ML estimates (not calculations)

With ML-r2SCAN+rVV10, we obtain for SnBr₂ in No. 62 (remark: without LO-TO splitting) a highest zone-center phonon frequency of 173 cm⁻¹.
With ML-r2SCAN, we obtain for a neutral Y vacancy in Y5Al4 in C2/m (Y-rich) a formation energy of 2.19 eV.
With ML-r2SCAN+rVV10, we obtain for Ba₂CaLaCr₃S₁₀ in No. 10 a shear modulus of 27.6 GPa.
Calculations on MgAu₂HfO₄ in No. 13 with ML-r2SCAN yield an electronic permittivity by r2SCAN of 6.10.
With ML-r2SCAN, we obtain for MgInAlO₄ in No. 10 a mean lattice thermal conductivity with one isotope of each element at 300 K by the Boltzmann equation in r2SCAN of 15.7 W/(m K).
With ML-r2SCAN+rVV10, we obtain for bilayer Li3TeO3(OH) (remark: this method failed a lab check) a work of separation of 0.290 J/m².
Calculations on an In₀.₄₃₇₅Ga₀.₅₆₂₅As/Hg₀.₃₁₂₅Mg₀.₆₈₇₅S heterostructure on Ge(110) with ML-HSE06 with spin–orbit coupling (remark: this method failed a lab check) yield an electron barrier from the first layer into the second of -0.01 eV.
Calculations on the (100) surface of Mg2GeS4 in Ama2 (from the bulk band edges) with ML-HSE06 yield an ionization potential of 7.25 eV.
With ML-r2SCAN, we obtain for Cr2Ga2FeSn4B6 in R-3m a resistivity at 300 K of 27.5 μΩ cm.
With ML-r2SCAN+rVV10 with HSE06 band edges, we obtain for P63/mmc Tm(0001) on Pnna BiTaO4(010) (remark: this method failed a lab check; 4f levels left out) an electron barrier of 0.69 eV.
Calculations on Bi₂TiWO₈ (110) in No. 17 with ML-r2SCAN yield an ionization potential of 6.47 eV.
With ML-r2SCAN+rVV10 with HSE06 band edges, we obtain for monolayer InSe on Mo(111) (remark: this method failed a lab check) an electron barrier of 1.00 eV.